According to ML-r²SCAN+rVV10, Fm-3m TaN(100) on Fm-3m Mg2Sn(111) (remark: this method failed a lab check) has an ideal work of separation of 1.08 J m⁻².

At the ML-r²SCAN level, TcAu2O3 (space group P2_12_12_1) shows a predicted energy gap of 0.44 eV.

At the ML-r²SCAN+rVV10 with HSE06 band edges level, the CaHI(001) [P4/nmm]/CaCrO4(100) [I4_1/amd] interface shows a hole barrier from CaHI into CaCrO4 of 1.93 eV.

According to ML-r²SCAN, TlLiPO3F·H2O (space group P21/c) has a mh of 4.9 m0.

At the ML-r²SCAN+rVV10 level, Pm-3m HfIr3(100) on R-3m SrCN2(01-12) (remark: this method failed a lab check) shows an ideal work of separation of 1.38 J m⁻².

According to ML-r²SCAN, Cu2FeCsSiSe5 (space group P-1) has a modulus of rigidity of 10.6 GPa.

At the ML-r²SCAN+rVV10 with HSE06 band edges level, the ScNbO4(010) [P2/c]/BaAu2P4(001) [Fddd] interface shows a hole barrier from ScNbO4 into BaAu2P4 of -3.63 eV.

According to ML-r²SCAN, quasi-harmonic to first order, Gd3SiNiIr2 (space group P4mm) has an αV/3 at room temperature (r2SCAN) of 9.3 ppm/K.

According to ML-r²SCAN with hybrid band edges, amorphous Hf0.6Sc0.4O1.31N0.33 on monolayer MoS2 (remark: a learned potential made the glass; this method failed a lab check) has an electron barrier from MoS2 into Hf0.6Sc0.4O1.31N0.33 of 2.22 eV.

At the ML-r²SCAN+rVV10 level, diaboleite (Pb2CuO4H4Cl2) (remark: without LO-TO splitting) shows a highest Γ-point phonon frequency of 3635 1/cm.

At the ML-r²SCAN with HSE06 band edges level, Cd2SeTe(001) with a Nb6C5 overlayer (remark: this method failed a lab check) shows an n-type Schottky barrier height of -0.06 eV.

According to ML-r²SCAN, the (40-1) surface of MgSc4Sb2Te4 (space group C2) has a surface energy of 0.47 J m⁻².

At the ML-r²SCAN level, Ca2GaGe3Al4 (space group P-4m2) shows a predicted energy gap of 0.00 eV.

At the ML-r²SCAN+rVV10 with HSE06 band edges level, the VIr3(110) [Pm-3m]/Sr4As2O(001) [I4/mmm] interface (remark: this method failed a lab check) shows an n-type Schottky barrier height of 0.34 eV.

According to ML-DFT-LDA, the Ru3NiTi4(021) surface (space group Pmmm) has a work function of 4.19 eV.

At the ML-r²SCAN with hybrid band edges level, a La0.8Sr0.2O1.4/4H-SiC stack (remark: a learned potential made the glass; this method failed a lab check) shows an electron barrier from 4H-SiC into La0.8Sr0.2O1.4 of -0.14 eV.